Estimates for ideal, clean interfaces

Task: estimate the ML-r2SCAN+rVV10 result for orthorhombic V$_6$Si$_5$ (110) deposited on monoclinic Hf$_2$Te (001).
Answer: work of separation W$_{sep}$ 1.72 J m⁻²

Q: What does ML-r2SCAN+rVV10 give for La(111) on CoSi2(110) (fluorite structure) (remark: this method has passed no lab check, and failed one on pairs that react)?
A: The work of separation W$_{sep}$ is 3.12 J m⁻².